Surrogate-model predictions for known or invented materials

YScO3/LaAlxSc1−xO3 (x = 0.5) heterojunction, pseudomorphic on SrGeO3(001); an ML model of a dielectric-dependent hybrid + SOC (remark: this method failed a lab check); hole barrier from the first layer into the second 0.07 eV
β-(AlxGa1−x)2O3 (x = 0.625)/β-(AlxGa1−x)2O3 (x = 0.25) heterojunction, pseudomorphic on β-Al0.25Ga1.75O3(010); an ML model of a dielectric-dependent hybrid + SOC (remark: this method failed a lab check); hole barrier from the first layer into the second -0.14 eV
BaSnO3/CaSnO3 heterojunction, pseudomorphic on LSAT(001); an ML model of a dielectric-dependent hybrid + SOC (remark: this method failed a lab check); hole barrier from the first layer into the second 0.17 eV
β-(AlxGa1−x)2O3 (x = 0.75)/β-(InxGa1−x)2O3 (x = 0.125) heterojunction, pseudomorphic on β-Ga2O3(001); an ML model of a dielectric-dependent hybrid + SOC (remark: this method failed a lab check); hole barrier from the first layer into the second -0.28 eV
Ba0.5Sr0.5HfO3/LaYO3 on La0.5Bi0.5In0.5Y0.5O3(001); an ML model of a dielectric-dependent hybrid + SOC (remark: this method failed a lab check); hole barrier from the first layer into the second -0.35 eV
Na0.5Ag0.5SbO3/SrGeO3 on SrTiO3(001); an ML model of a dielectric-dependent hybrid + SOC (remark: this method failed a lab check); hole barrier from the first layer into the second 0.48 eV
Ca0.5Pb0.5Zr0.75Ti0.25O3/PbSnO3 heterojunction, pseudomorphic on K0.5Na0.5Ta0.75Nb0.25O3(001); an ML model of a dielectric-dependent hybrid + SOC (remark: this method failed a lab check); hole barrier from the first layer into the second 0.66 eV
SrxPb1−xHfO3 (x = 0.5)/NaTaxSb1−xO3 (x = 0.5) heterojunction, pseudomorphic on Ba0.5Pb0.5SnO3(001); an ML model of a dielectric-dependent hybrid + SOC (remark: this method failed a lab check); hole barrier from the first layer into the second 0.99 eV
NaTaO3/Sr0.5Ca0.5Sn0.25Ti0.75O3 heterojunction, pseudomorphic on SrTiO3(001); an ML model of a dielectric-dependent hybrid + SOC (remark: this method failed a lab check); hole barrier from the first layer into the second -0.25 eV
β-(AlxGa1−x)2O3 (x = 0.375)/β-AlGaO3 heterojunction, pseudomorphic on β-Ga2O3(010); an ML model of a dielectric-dependent hybrid + SOC (remark: this method failed a lab check); hole barrier from the first layer into the second 0.03 eV
NaSbO3/Ba0.5Sr0.5Zr0.25Ti0.75O3 heterojunction, pseudomorphic on PbTiO3(001); an ML model of a dielectric-dependent hybrid + SOC (remark: this method failed a lab check); hole barrier from the first layer into the second -0.79 eV
BaTiO3/Ba0.5Sr0.5TiO3 on LaAl0.5Ga0.5O3(001); an ML model of a dielectric-dependent hybrid + SOC (remark: this method failed a lab check); hole barrier from the first layer into the second 0.09 eV